Ba3Sb2O8 (space group C2/c, no. 15), (11-1) facet, from the bulk band edges
functional: ML-HSE06
ionization potential: 5.60 eV

Mo2N in contact with InAs(110)
functional: ML-r²SCAN with HSE06 band edges
remark: this method failed a lab check
φBn: -0.51 eV

Ca2ZrO3 (space group P4/mmm), (112) surface
functional: ML-r²SCAN
surface energy σ: 0.97 J/m²

Si0.125Ge0.75Sn0.125/GaP0.25As0.75 grown on Ge(110)
functional: ML-HSE06 + spin-orbit coupling
remark: this method failed a lab check
conduction band offset (second layer relative to the first layer): 0.22 eV

Pb(111) on a HfSiO4(101) substrate
functional: ML-r²SCAN+rVV10 with HSE06 band edges
φBn: 3.57 eV

TiOBr (space group Pmmn, no. 59)
functional: ML-r²SCAN+U+rVV10
remark: without LO-TO splitting
highest optical phonon frequency at Γ: 587 cm^-1

TlZn (space group R-3m, no. 166), (10-14) facet
functional: ML-r²SCAN
work function Φ: 3.83 eV

Nb3Sb in contact with InGaAs2(001)
functional: ML-r²SCAN with HSE06 band edges
remark: this method failed a lab check
φBn: -0.03 eV

Fr2Li2HfTe4 (space group C222, no. 21)
functional: ML-r²SCAN+rVV10
predicted VBM–CBM gap: 2.24 eV

amorphous Hf52Si25Al23 oxide
functional: ML-r²SCAN+rVV10
remark: a learned potential made the glass
mass density: 6.39 g/cm^3

Li7Be4Mo9Si14N36 (space group Amm2)
functional: ML-r²SCAN+rVV10
formation energy from the elements: -1.16 eV/atom

Y3AgSb6Se14 (space group P21/m)
functional: ML-r²SCAN
bulk modulus B0: 28.0 GPa

La2Cu7 (space group P-3m1, no. 164)
functional: ML-r²SCAN
rigidity modulus: 24.2 GPa

a-Ge–Sb–Te–Se (4 at.% Ge, 9 at.% Sb, 23 at.% Te and 64 at.% Se)
functional: an ML model of a learned potential
mass density: 4.82 g/cm^3

Ru (space group Fm-3m), dilute V solute
functional: ML-r²SCAN
solution energy E_sol (elemental solute reference): -0.92 eV

Rb2BaTe2O8 (space group R-3m, no. 166)
functional: ML-HSE06
optical dielectric constant: 2.71